Estimates, from a fitted model

Table. ML-estimated a-axis lattice constant [Å].
I4₁/a F₅O₂Rb₃W, 8.25
P4/nmm KCaP, 5.538
R-3 BeLa₂MnSe₆, 9.74
P-3 Ag₂CaMnS₈V₂, 8.92
P-62m PPdTa, 6.84
Fd-3m Mg₀.₄Zn₀.₆Ga₂O₄, 8.31
Fm-3m Au₂PtSn, 6.250
Fm-3m BrCoLaCr, 4.970
Fd-3m FeSm2S4, 11.55
I4₁/a As₂FeO₇SbSr, 9.09
R-3m Al₇Ca₃Cu₂, 5.675
Im-3m Fe₀.₉₇Pd₀.₀₃, 4.378
I-4 Fe₃Si₀.₁₈P₀.₈₂, 9.34
I-43d In₄Ni₃Yb₃, 8.86
Im-3m AuFe₄, 4.303
P6₃/mmc Ni₀.₉AsPd₀.₁, 3.919
P4₂/mnm K₂Na₄Ni₂O₅, 6.80
P63mc Ce7Ir3, 10.23
P4/nmm CuEuOSe, 3.843
P42/mnm ErSi2Ru4, 7.58
P6/mmm LaIn2Os3, 6.31
P4₃ CaS₃Te, 7.75
Pm-3m InKNd₃, 5.946
R3c CsI₄La, 9.65
Fm-3m Nb₀.₈₈Ti₀.₁₂N, 5.674
P6/mmm MnNi6Ge6, 5.451
P6₃/mmc Hf₀.₇Zr₀.₃, 3.424
R-3m Na₄P₂Zn, 5.013
P6₃mc Ge₄N₇SrY, 6.44
P4₂/mnm Ti₀.₆₉Hf₀.₃₁O₂, 4.581
Fm-3m AsNi₂Si, 6.48
I-42m Cu₂MnSnSe₃.₇₅Te₀.₂₅, 5.765